Estimates only: a machine-learned model predicted what each named method would give, and no value below is a calculation or measurement. Some random noise has been added.

Going by ML-predicted HSE06, the binding energy (separated minus paired, all defects neutral) for bixbyite Sc2O3 containing an extra Mn atom between lattice sites and Sb occupying one O site as nearest neighbours should be about 2.72 eV.
Turning to Si at a site normally held by O with a single Nb atom replacing Al as its nearest neighbour in α-Al2O3, the ML-predicted HSE06 defect binding energy (pair and separate parts all uncharged, positive means bound) amounts to 5.0 eV.
The ML-predicted HSE06 defect-pair binding energy for Co at a site normally held by Mg with the Cl_O substitutional defect as its nearest neighbour in rock-salt MgO (remark: all defects neutral) is 1.8 eV.
In ML-predicted HSE06, the pair dissociation energy (energy needed to split the neutral pair into isolated neutral defects) associated with the Cl_O substitutional defect as a nearest neighbour of Ni substituting for La in LaAlO3 is 2.3 eV.
Question: For one Bi atom in place of a host O atom next to F on the O sublattice in TiO2 (I41/amd), what is the neutral-pair binding energy (positive when the pair is more stable than its separate neutral parts) in ML-predicted HSE06? Answer: 1.8 eV.
Applied to interstitial vanadium and substitutional Bi on the P site on neighbouring sites in zinc-blende GaP, ML-predicted HSE06 gives the binding energy (cost of moving the two defects far apart, all species neutral) as about 0.2 eV.
If ML-predicted HSE06 is used for Li occupying one N site and an interstitial F atom side by side in orthorhombic Si2N2O, the resulting binding energy (energy released when two neutral defects form a neutral pair) is about 2.86 eV.
When the first-neighbour pair formed by Sb at a site normally held by O and Pt at an interstitial site in monoclinic ZrO2 is treated with ML-predicted HSE06, the pair binding energy (energy of the isolated neutral defects minus that of the neutral pair) is 3.28 eV.
For anatase TiO2 with an empty Ti lattice site sitting right next to La on the Ti sublattice, ML-predicted HSE06 gives the pairing energy (isolated neutral defects minus neutral pair, positive if bound) as 1.22 eV.
Using ML-predicted HSE06, we find that the binding energy (separated minus paired, all defects neutral) for one Si atom in place of a host O atom in the first coordination shell of Al on the Ge sublattice in quartz-type GeO2 is about 1.5 eV.
